Neither calculated nor measured, every value below is a machine-learned model's estimate of what the named method would find. Some random noise has been added.

For X1 oxyorthosilicate-structured La2SiO5 (-101) coated with Ru (0001), with P at 2/3 monolayer coverage at the boundary (remark: not checked against measurements), the ML-predicted r²SCAN work of separation (relaxed, with the impurity staying on whichever surface gives the lower energy) is 0.6 J/m2.
As for Cu (111) on anti-anatase-structured Mo2N (001) with O at a dose of 2.8e14 cm^-2 between them (remark: this method has passed no lab check, and failed one on pairs that react), the work of adhesion (energy per area to part the interface into relaxed surfaces, leaving the impurity where the energy is lower) with ML-predicted r2SCAN+rVV10 comes out at about 2.1 J/m2.
For reference, the ML-predicted r²SCAN segregation energy (dopant energy at the best interface site minus that inside the semiconductor) for B occupying one Ge site at the interface that Ge (110) forms with ZrNi2Ga (relaxed from COD 1522464) (remark: an idealized interface) is about -0.50 eV.
Method: ML-predicted r²SCAN; property: work of adhesion (energy per area to part the interface into relaxed surfaces, leaving the impurity where the energy is lower); structure: Tl (0001) bonded to aluminium diboride-structured MgB2 (10-11) with an amount of P equivalent to 1.25 ML in between (remark: not checked against measurements); value: 0.5 J/m2.
Turning to Ni (111) on zircon-structured HfSiO4 (100) with 0.13 ML of H where the two meet (remark: not checked against measurements), the ML-predicted r²SCAN relaxed work of adhesion amounts to 0.5 J/m2.
System: In (101) on aluminium diboride-structured MgB2 (10-11) with 8.9e14 atoms/cm² of Cl between them (remark: this method has passed no lab check, and failed one on pairs that react); functional: ML-predicted r2SCAN+rVV10; relaxed separation work: 0.6 J/m2.
Checked the ML-predicted r²SCAN work of separation (relaxed, with the impurity staying on whichever surface gives the lower energy) for the W (110)/SiO2 (111) (α-cristobalite type) boundary decorated with 1.1e15 atoms/cm² of F (remark: not checked against measurements) and got 0.24 J/m2.
If you need the relaxed separation work (lower of the values for leaving the impurity on the film or on the substrate) for the NiAl (110)/Co2Si-structured Ni2Si (210) stack with F impurities at 6.4e14 cm⁻² between the layers (remark: not checked against measurements), ML-predicted r²SCAN gives 0.48 J/m2.
